Approximate values from a learned model for known or invented materials (not calculations).

## Ag2PtO3 in P63cm
ML-DFT (r2SCAN) results
mean electron mass: 0.63 m_e

## W7Sb8Se14 in P-42m
ML-r²SCAN+rVV10 results
mean electron mass: 0.55 m_e

## Ba4CoRe2O12 in P1
ML-r²SCAN+U results
mean electron mass: 2.69 m_e

## Cs2Au2P2S6 in C2/m
ML-r²SCAN+rVV10 results
mean electron mass: 0.46 m_e

## Cu2NpNdS4 in P2/m
ML-DFT (r2SCAN) results
mean electron mass: 1.07 m_e

## LiNaWO2F4 in P4/nmm
ML-DFT (r2SCAN) results
mean electron mass: 7.8 m_e

## Ca2AgMoF6 in P21/c
ML-r²SCAN+U results
mean electron mass: 0.72 m_e

## Co2V5O16 in P2/c
ML-r²SCAN+U results
mean electron mass: 8.7 m_e

## Fe2O(VO4) in C2/c
ML-r²SCAN+U results
mean electron mass: 4.3 m_e

## Ni12H18N2O3S in P-1
ML-r²SCAN+rVV10 results
mean electron mass: 3.9 m_e

## Rb3K2IO6 in C2/m
ML-DFT (r2SCAN) results
mean electron mass: 0.52 m_e

## Cs2NaInBi2 in Ibam
ML-r²SCAN+rVV10 results
mean electron mass: 0.163 m_e

## Rb2MgFeH6 in P-3m1
ML-DFT (r2SCAN) results
mean electron mass: 1.24 m_e

## RbPrTe4 in P4/nbm
ML-r²SCAN+rVV10 results
mean electron mass: 0.53 m_e

## C6H11N3O3 in P21
ML-r²SCAN+rVV10 results
mean electron mass: 6.7 m_e

## Ba3Tm3N5 in P-1
ML-DFT (r2SCAN) results
mean electron mass: 0.58 m_e

## TbZnAsO in P4/nmm
ML-DFT (r2SCAN) results
mean electron mass: 0.46 m_e

## BaCdCuIrN3O3 in C2/c
ML-DFT (r2SCAN) results
mean electron mass: 5.0 m_e

## Fr8Cs4Mg2CuF21 in C2/m
ML-DFT (r2SCAN) results
mean electron mass: 19.4 m_e

## C12H8CaO2N2 in C2/c
ML-r²SCAN+rVV10 results
mean electron mass: 5.2 m_e

## MgGa2Te2Se2 in P1
ML-r²SCAN+rVV10 results
mean electron mass: 0.32 m_e

## AgCaF4 in I4/mcm
ML-DFT (r2SCAN) results
mean electron mass: 23.5 m_e

## K2MgV2Se6 in P21/c
ML-r²SCAN+rVV10 results
mean electron mass: 4.6 m_e

## Zn3SeS2Cl2O7 in P-1
ML-r²SCAN+rVV10 results
mean electron mass: 2.73 m_e

## ZnTi2O4 in Cmcm
ML-r²SCAN+U results
mean electron mass: 1.79 m_e

## C10H8FeBr8O2 in P-1
ML-r²SCAN+rVV10 results
mean electron mass: 8.8 m_e

## Sr3MnAs2O9 in Pm-3n
ML-r²SCAN+U results
mean electron mass: 0.30 m_e

## ZnCo6Au3F19 in R3
ML-DFT (r2SCAN) results
mean electron mass: 4.9 m_e

## Sr2ScInSe5 in Cmc21
ML-r²SCAN, without spin-orbit coupling, over all directions results
mean electron mass: 0.43 m_e

## Sr4ZnCu2AgF16 in P-1
ML-DFT (r2SCAN) results
mean electron mass: 15.4 m_e

## Ca2AlFe3O8 in Pmc21
ML-r²SCAN+U results
mean electron mass: 8.0 m_e

## AgInSe2 in P-4m2
ML-r²SCAN+rVV10 results
mean electron mass: 0.067 m_e